{"formula": "C10H32CuN2O14P4", "sg": "P-1", "xc": "ML-hybrid DFT (HSE06)", "estimated band gap E_g [eV]": 4.27}
{"formula": "CaGa2Pb6", "sg": "P6/mmm", "xc": "ML-DFT (r2SCAN)", "plasma frequency [eV]": 5.94}